Estimated by a model fitted to DFT

Task: estimate the ML-predicted r²SCAN+rVV10 result for C2/m NbTe2(20-1) on Fm-3m K2SiF6(111) (remark: this method failed a lab check: work of separation).
Answer: interfacial work of separation 0.2 J/m2

Q: What does ML-predicted r²SCAN+rVV10 give for I4/mcm Co2B(101) on Fm-3m Al(110)?
A: The interfacial work of separation is 4.13 J/m2.

Q: What does ML-predicted r²SCAN+rVV10 give for Fm-3m La(111) with a Fm-3m AcH2(111) overlayer?
A: The interfacial work of separation is 1.47 J/m2.

Task: estimate the ML-predicted r²SCAN+rVV10 result for P6_3/mmc Dy(0001) with a P6_3/mmc Re(0001) overlayer.
Answer: interfacial work of separation 3.94 J/m2